Machine-learning estimates, not calculations

I4/mmm Gd2BiO2(103) on Pm-3m ScRh3(100) by ML-r²SCAN+rVV10 → interface separation energy 2.5 J/m²
Pnma Ru2Si(100) on Pmna PdP2O6(210) by ML-r²SCAN+rVV10 (remark: this method failed a lab check: work of separation) → interface separation energy 2.2 J/m²
I4/mmm MoSi2(101) on P63/mmc Hf(10-10) by ML-r²SCAN+rVV10 → interface separation energy 4.1 J/m²
Im-3m Nb(100) on P42/mnm MoO2(100) by ML-r²SCAN+rVV10 → interface separation energy 3 J/m²
Pm-3m MgAu(110) on R-3m SrCN2(01-12) by ML-r²SCAN+rVV10 (remark: this method failed a lab check: work of separation) → interface separation energy 0.7 J/m²
I41md NbP(001) on Pm-3m Ti3InN(100) by ML-r²SCAN+rVV10 → interface separation energy 3.7 J/m²
P6/mmm YGa2(0001) on P63/mmc Ti(10-10) by ML-r²SCAN+rVV10 → interface separation energy 3.3 J/m²
Im-3m Mo(110) on Pmmn TaNi3(010) by ML-r²SCAN+rVV10 → interface separation energy 5.1 J/m²
I4/mcm Zr2Si(001) on F-43m CdTe(100) by ML-r²SCAN+rVV10 (remark: this method failed a lab check: work of separation) → interface separation energy 2.3 J/m²
P41212 SiO2(100) on Pm-3m RbAu(110) by ML-r²SCAN+rVV10 → interface separation energy 1.8 J/m²
Fm-3m DyH2(111) on P4/nmm AcOBr(001) by ML-r²SCAN+rVV10 (remark: this method failed a lab check: work of separation) → interface separation energy 0.4 J/m²
Pmmn RuB2(110) on F-43m CdTe(110) by ML-r²SCAN+rVV10 (remark: this method failed a lab check: work of separation) → interface separation energy 1.1 J/m²